Machine-learning estimates, not calculations

## molybdenum disulfide (0001) [P6_3/mmc] on a rubidium chloride (110) [Fm-3m] substrate
ML-predicted r2SCAN+rVV10 results
work of separation: 0.2 J/m^2

## Ca(111) on Nb-ended Nb2AlC(0001) (211 MAX structure)
ML-predicted r2SCAN+rVV10 results
remark: this method has passed no lab check, and failed one on pairs that react
work of separation: 2.3 J/m^2

## potassium magnesium hydride (110) [Pm-3m] on a copper niobium selenide (110) [P-43m] substrate
ML-predicted r2SCAN+rVV10 results
work of separation: 1 J/m^2

## Ti4O5(101) [I4/m] on a Nb5Se4(100) [I4/m] substrate
ML-predicted r2SCAN+rVV10 results
work of separation: 1.5 J/m^2

## platinum manganese (101) [P4/mmm] on a BaMoO3(100) [Pm-3m] substrate
ML-predicted r2SCAN+rVV10 results
work of separation: 2.2 J/m^2

## molybdenum dioxide (10-1) [P2_1/c] on a BaAg2(121) [Imma] substrate
ML-predicted r2SCAN+rVV10 results
work of separation: 1.4 J/m^2

## Fm-3m Ir(111) on Pm-3m TiRu(100)
ML-predicted r2SCAN+rVV10 results
work of separation: 5.9 J/m^2

## Ta5N6(10-10) [P6_3/mcm] on a Pd7Se2(10-1) [P2_1/c] substrate
ML-predicted r2SCAN+rVV10 results
work of separation: 3.4 J/m^2

## magnesium tungstate (010) with a lead(001) overlayer
ML-predicted r2SCAN+rVV10 results
remark: this method failed a lab check: a work of adhesion's change between two substrates
work of separation: 0.3 J/m^2

## Pm-3m PrMg(100) on P63/mmc TiSe(10-10)
ML-predicted r2SCAN+rVV10 results
work of separation: 1.7 J/m^2

## molybdenum dioxide (101) [P4_2/mnm] on a zinc hexafluorostannate (01-12) [R-3] substrate
ML-predicted r2SCAN+rVV10 results
remark: this method failed a lab check: work of separation
work of separation: 1.2 J/m^2

## Pt(001) on NaCl(001) (rock salt structure)
ML-predicted r2SCAN+rVV10 results
remark: this method failed a lab check: a work of adhesion's change between two substrates
work of separation: 0.6 J/m^2

## Ibam SiS2(100) on R-3c Cr2O3(01-12)
ML-predicted r2SCAN+rVV10 results
work of separation: 0.3 J/m^2

## PtAl(111) [P2_13] on a Ti4O5(100) [I4/m] substrate
ML-predicted r2SCAN+rVV10 results
work of separation: 3.2 J/m^2

## Ru2Si(010) [Pnma] on a gallium phosphide (110) [F-43m] substrate
ML-predicted r2SCAN+rVV10 results
remark: this method failed a lab check: work of separation
work of separation: 2.8 J/m^2

## tungsten carbide (10-10) [P-6m2] on a NdHg(100) [Pm-3m] substrate
ML-predicted r2SCAN+rVV10 results
work of separation: 3.5 J/m^2

## cobalt aluminide (110) [Pm-3m] on a tantalum dioxide (100) [P4_2/mnm] substrate
ML-predicted r2SCAN+rVV10 results
work of separation: 1.7 J/m^2

## ruthenium(10-10) [P6_3/mmc] on an aluminum(110) [Fm-3m] substrate
ML-predicted r2SCAN+rVV10 results
work of separation: 4.3 J/m^2

## P-6m2 WN(10-10) on Pnma Cr3C2(100)
ML-predicted r2SCAN+rVV10 results
work of separation: 3.4 J/m^2

## titanium monoxide (201) [C2/m] on a scandium monosulfide (100) [Fm-3m] substrate
ML-predicted r2SCAN+rVV10 results
work of separation: 1.2 J/m^2

## titanium carbide (100) [Fm-3m] on a platinum(111) [Fm-3m] substrate
ML-predicted r2SCAN+rVV10 results
work of separation: 3.6 J/m^2

## P63/mmc La(0001) on Cmcm La3TaO7(110)
ML-predicted r2SCAN+rVV10 results
remark: this method failed a lab check: work of separation
work of separation: 1.4 J/m^2

## Zr3Si(100) [P4_2/n] on a silica(001) [P4_32_12] substrate
ML-predicted r2SCAN+rVV10 results
remark: this method failed a lab check: work of separation
work of separation: 3.2 J/m^2

## zinc(0001) [P6_3/mmc] on a NiMnSb(110) [F-43m] substrate
ML-predicted r2SCAN+rVV10 results
work of separation: 1.7 J/m^2

## zirconium monosilicide (010) [Cmcm] on a BaNb4O6(001) [P4/mmm] substrate
ML-predicted r2SCAN+rVV10 results
work of separation: 1.1 J/m^2

## aluminum(110) [Fm-3m] on a Hf5Ge3(10-10) [P6_3/mcm] substrate
ML-predicted r2SCAN+rVV10 results
work of separation: 3.3 J/m^2

## gallium(001) [Cmce] on a copper antimony disulfide (001) [Pnma] substrate
ML-predicted r2SCAN+rVV10 results
remark: this method failed a lab check: work of separation
work of separation: 0.6 J/m^2

## tungsten carbide (10-10) [P-6m2] on a BaNb4O6(001) [P4/mmm] substrate
ML-predicted r2SCAN+rVV10 results
work of separation: 2.7 J/m^2

## Ta3Al2C(110) [P4_132] on a Nb5Se4(110) [I4/m] substrate
ML-predicted r2SCAN+rVV10 results
work of separation: 2.1 J/m^2

## molybdenum monoboride (001) [I4_1/amd] on a trinickel diselenide (10-11) [R32] substrate
ML-predicted r2SCAN+rVV10 results
work of separation: 1.8 J/m^2

## chromium monoboride (021) [Cmcm] on a tin niobate (100) [C2/c] substrate
ML-predicted r2SCAN+rVV10 results
remark: this method failed a lab check: work of separation
work of separation: 1.6 J/m^2

## barium fluoride (111) with a calcium(001) overlayer
ML-predicted r2SCAN+rVV10 results
remark: this method failed a lab check: a work of adhesion's change between two substrates
work of separation: 0.7 J/m^2